Estimated by a model fitted to DFT

ML-estimated r2SCAN+rVV10 predicts that rhombohedral RbLaSe2(10-14) on top of zinc-blende zinc telluride (110) has a W_sep of 0.4 J/m2.
ML-estimated r2SCAN+rVV10 predicts that barium(110) deposited on rock salt-type niobium nitride (110) (remark: this method has passed no lab check, and failed one on pairs that react) has a W_sep of 2.4 J/m2.
ML-estimated r2SCAN+rVV10 predicts that tetragonal bismuth oxytelluride (103) on top of monoclinic hexaindium heptasulfide (100) has a W_sep of 0.6 J/m2.
ML-estimated r2SCAN+rVV10 predicts that tetragonal tantalum arsenide (001) on top of hexagonal Pd2Ge(10-10) has a W_sep of 4.5 J/m2.
ML-estimated r2SCAN+rVV10 predicts that R-3m SrSn2As2(0001) on Pm-3m YB6(111) has a W_sep of 0.6 J/m2.
ML-estimated r2SCAN+rVV10 gives α-Pt2Si(100) on top of antiperovskite Ti3InN(100) a W_sep of 3.4 J/m2.
ML-estimated r2SCAN+rVV10 gives orthorhombic Nb2B3(010) on top of tetragonal pentamolybdenum trisilicide (101) a W_sep of 4.3 J/m2.
ML-estimated r2SCAN+rVV10 gives trigonal magnesium chloride (0001) on top of trigonal InSiTe3(0001) a W_sep of 0.2 J/m2.
ML-estimated r2SCAN+rVV10 predicts that rhombohedral RbTmS2(10-14) on top of cubic lithium antimonide (111) has a W_sep of 0.8 J/m2.
ML-estimated r2SCAN+rVV10 predicts that orthorhombic Ag2BaSnSe4(010) on top of monoclinic bismuth oxide (10-1) has a W_sep of 0.5 J/m2.
ML-estimated r2SCAN+rVV10 predicts that P-421m AgYTe2(100) on P41212 SiO2(001) has a W_sep of 1.5 J/m2.
ML-estimated r2SCAN+rVV10 predicts that Imm2 Cu2GeTe3(101) on Fm-3m SrF2(111) (remark: this method failed a lab check: work of separation) has a W_sep of 0.3 J/m2.
ML-estimated r2SCAN+rVV10 gives tetragonal BaAu2O4(112) on top of cubic ruthenium monosilicide (110) a W_sep of 4 J/m2.
ML-estimated r2SCAN+rVV10 predicts that L10 NbIr(110) on top of tetragonal barium titanate (110) (remark: this method failed a lab check: work of separation) has a W_sep of 2.2 J/m2.
ML-estimated r2SCAN+rVV10 predicts that hexagonal titanium(10-10) on top of xenotime terbium phosphate (110) (remark: this method failed a lab check: work of separation) has a W_sep of 2.2 J/m2.
ML-estimated r2SCAN+rVV10 predicts that fcc platinum(100) on top of cubic lithium selenide (111) (remark: this method failed a lab check: work of separation) has a W_sep of 1.2 J/m2.